Properties predicted by machine learning for possibly hypothetical materials

Compound & Space group & Method & Average imaginary part of the interband relative permittivity (800–2500 nm) \\
\hline
Sc$_2$In$_9$Pd$_6$Au$_9$ & Pm & ML-r²SCAN & 54 \\